In0.4375Ga0.5625P/Al0.8125Ga0.1875P0.875Sb0.125 on GaAs(110) / ML-HSE06 with spin–orbit coupling (remark: this method failed a lab check) / hole barrier from the first layer into the second: 0.0 eV
InAs₁₋ₓPₓ (x = 0.1875)/InₓGa₁₋ₓP (x = 0.8125) heterojunction on GaSb(001) / ML-HSE06 with spin–orbit coupling (remark: this method failed a lab check) / hole barrier from the first layer into the second: 0.1 eV
ZnₓCd₁₋ₓSe (x = 0.3125)/InAs₁₋ₓPₓ (x = 0.1875) heterojunction on AlAs₀.₈₁₂₅P₀.₁₈₇₅(001) / ML-HSE06 with spin–orbit coupling (remark: this method failed a lab check) / hole barrier from the first layer into the second: -0.9 eV
Al0.4375Ga0.5625As/In0.5625Al0.4375As on GaAs(110) / ML-HSE06 with spin–orbit coupling (remark: this method failed a lab check) / hole barrier from the first layer into the second: -0.3 eV
Si₁₋ₓGeₓ (x = 0.375)/Si₀.₀₆₂₅Ge₀.₉₀₆₂₅Sn₀.₀₃₁₂₅ heterojunction on GaAs(001) / ML-HSE06 with spin–orbit coupling (remark: this method failed a lab check) / hole barrier from the first layer into the second: -0.4 eV
Si0.1875Ge0.8125/Si0.4375Ge0.5625 on Si(001) / ML-HSE06 with spin–orbit coupling (remark: this method failed a lab check) / hole barrier from the first layer into the second: 0.3 eV
In₀.₁₈₇₅Al₀.₁₂₅Ga₀.₆₈₇₅As/In₀.₀₆₂₅Al₀.₉₃₇₅P₀.₆₂₅Sb₀.₃₇₅ heterojunction on GaAs(001) / ML-HSE06 with spin–orbit coupling (remark: this method failed a lab check) / hole barrier from the first layer into the second: 0.0 eV
In0.3125Al0.625Ga0.0625As/Cd0.5Mg0.5S on Hg0.5Cd0.5S(001) / ML-HSE06 with spin–orbit coupling (remark: this method failed a lab check) / hole barrier from the first layer into the second: 1.6 eV
In0.375Ga0.625As0.125Sb0.875/Al0.875Ga0.125Sb on InAs0.625Sb0.375(001) / ML-HSE06 with spin–orbit coupling (remark: this method failed a lab check) / hole barrier from the first layer into the second: 0.3 eV
CdS₁₋ₓTeₓ (x = 0.25)/MgS₁₋ₓTeₓ (x = 0.375) heterojunction on InAs(110) / ML-HSE06 with spin–orbit coupling (remark: this method failed a lab check) / hole barrier from the first layer into the second: 0.1 eV
InₓGa₁₋ₓAs (x = 0.875)/InₓAl₁₋ₓAs (x = 0.1875) heterojunction on Zn₀.₆₂₅Cd₀.₃₇₅Se(001) / ML-HSE06 with spin–orbit coupling (remark: this method failed a lab check) / hole barrier from the first layer into the second: 0.6 eV
Si₀.₈₁₂₅Ge₀.₀₆₂₅Sn₀.₁₂₅/ZnSe heterojunction on Si₀.₃₇₅Ge₀.₆₂₅(001) / ML-HSE06 with spin–orbit coupling (remark: this method failed a lab check) / hole barrier from the first layer into the second: 1.1 eV